# ML estimates for materials that may not exist

Compound; Space group; Theory; Opaque-surface solar absorptance α_sol [%]
cubic Pb2MgPtO6; Fm-3m, cubic; ML-r2SCAN meta-GGA; 72.6